ML estimates (not simulated directly).

When MgPd4Zn2Ge (P4/mmm) is calculated with ML-DFT (r2SCAN), the elastic stiffness constant C12 is 83 GPa.
We ran ML-DFT (r2SCAN) on NbTe (niobium monotelluride) (P-6m2) and found that its bulk modulus is 123 GPa.
We ran ML-r2SCAN+rVV10 on SrPtTeS6 (P-31c) and found that its crystallographic density D_x is 4.55 g/cm3.
When the mercury zinc antimonide Hg2ZnSb2 (Ibam) is calculated with ML-r2SCAN+rVV10, the vibrational contribution to the free energy at 600 K is -276 meV atom⁻¹.
When Ba3NbAg intermetallic (C2/m) is calculated with ML-DFT (r2SCAN), the mean imaginary part of the interband dielectric function from 800 to 2500 nm is 27.1.
When K2InCr2HfS8 (C2/m) is calculated with ML-DFT (r2SCAN), the Young's modulus E is 45.8 GPa.
When Zr4Rh5In intermetallic (P4/mmm) is calculated with ML-DFT (r2SCAN), the hyperbolic window width is 0.000 eV.
We ran ML-r2SCAN+rVV10 on CsSc6ReOs2Cl12 (C2/m) and found that its SOC-corrected formation energy is -1.88 eV atom⁻¹.
When AlAu2Zn6 intermetallic (Immm) is calculated with ML-DFT (r2SCAN), the reflectivity at 450 nm is 69.6 %.
We ran ML-DFT (r2SCAN) on Ba2Ni3Ti intermetallic (P6_3/mmc) and found that its interband contribution to ε_2 at 3 eV is 12.5.
When the Re(0001)/LaInO3(010) (orthorhombic perovskite type) interface is calculated with ML-r2SCAN+rVV10 (remark: this method failed a lab check), the equilibrium contact angle is 102 deg.
We ran ML-r2SCAN+rVV10 shifted to the HSE06 gap on Si13H13F3Cl2O4Se (P21/c) and found that its ideal solar cell efficiency for a 0.5 μm thick absorber with direct absorption only is 0.2 %.
When the neodymium magnesium telluride Nd3Mg4Te4 (Immm) is calculated with ML-DFT (r2SCAN), the min. plasma freq. is 1.71 eV.
When the aluminum silicide AlSi (Pm-3m) is calculated with ML-DFT (r2SCAN), the wavelength of the reflectance dip is 556 nm.
We ran ML-DFT (r2SCAN) on Cu2Mo2PdRu4 intermetallic (Imm2) and found that its wavelength of the reflectance dip is 539 nm.
When the nickel platinum telluride Ni7Pt4Te (Immm) is calculated with ML-DFT (r2SCAN), the E(lowest non-FM order) − E(FM) is 6 meV per magnetic atom.